Output of a DFT surrogate for possibly hypothetical materials

Q: What does ML-r²SCAN give for the (101) surface of Na4Bi2O5 in Pnna?
A: The ionization potential (IP) is 4.49 eV.

Task: estimate the ML-r²SCAN+rVV10 result for the Pt3Ge(211) (I4/mcm)/gallium germanium telluride (0001) (R-3m) interface (remark: this method failed a lab check).
Answer: ideal work of separation 0.80 J m⁻²

Task: estimate the ML-r²SCAN+rVV10 result for the aluminum antimonide (110) (F-43m)/tungsten carbide (10-10) (P-6m2) interface (remark: this method failed a lab check).
Answer: ideal work of separation 1.99 J m⁻²

Q: What does ML-r²SCAN+rVV10 give for amorphous (Sn0.51Si0.49)O2 (remark: a learned potential made the glass)?
A: The volumetric mass density is 4.27 g cm⁻³.

Q: What does ML-r²SCAN give for monoclinic NbAl3CuPd in C2/m, No. 12?
A: The formation energy is -0.48 eV/atom.

Q: What does ML-r²SCAN+rVV10 give for the 1L-TiS3/vanadium disulfide interface?
A: The W_ad (unrelaxed) is 0.31 J m⁻².

Q: What does ML-r²SCAN give for a cubic Li2AgAs(111) slab in F-43m, No. 216?
A: The NH3 adsorption energy (r2SCAN) is -0.72 eV.

Task: estimate the ML-r²SCAN result for triclinic Y6GaAg3GeO13 in P-1, No. 2.
Answer: formation energy -2.79 eV/atom